Estimates from a network trained on simulations for possibly hypothetical materials (not first-principles results)

Calculations on melt-quenched amorphous Ni54Zr26Nb20 with ML-r²SCAN (remark: a learned potential made the glass) yield a density of 8.1 g/cm³.
Calculations on glassy In13Al9Sb16Se62 with ML-r²SCAN+rVV10 (remark: a learned potential made the glass) yield a density of 5.0 g/cm³.
With ML-r²SCAN+rVV10, we obtain for glassy 28.2Ta2O5-47.4HfO2-24.4GeO2 (mol%) (remark: a learned potential made the glass) a density of 7.5 g/cm³.
With ML-r²SCAN, we obtain for amorphous Hf67N22W11 (remark: a learned potential made the glass) a density of 13.8 g/cm³.
Calculations on glassy 45.2ZrO2-19Bi2O3-17.9TiO2-17.9PbO (mol%) with ML-r²SCAN+rVV10 (remark: a learned potential made the glass) yield a density of 6.8 g/cm³.
Calculations on amorphous Pb50Bi32Nb9Ni9 oxide with ML-r²SCAN+rVV10 (remark: a learned potential made the glass) yield a density of 7.9 g/cm³.
Calculations on glassy Sb49P13Te38 with ML-r²SCAN+rVV10 (remark: a learned potential made the glass) yield a density of 5.7 g/cm³.
With ML-r²SCAN+rVV10, we obtain for glassy Ge26Sb28S32Se14 (remark: a learned potential made the glass) a density of 4.5 g/cm³.
With ML-r²SCAN+rVV10, we obtain for amorphous Al22Se67S11 (remark: a learned potential made the glass) a density of 3.8 g/cm³.
With ML-r²SCAN+rVV10, we obtain for glassy 95.3ZrO2-4.7P2O5 (mol%) (remark: a learned potential made the glass) a density of 5.2 g/cm³.
With ML-r²SCAN, we obtain for melt-quenched amorphous Ir70B14Ta9Si7 (remark: a learned potential made the glass) a density of 16.1 g/cm³.
Calculations on melt-quenched amorphous Fe43B31Co26 with ML-r²SCAN (remark: a learned potential made the glass) yield a density of 7.5 g/cm³.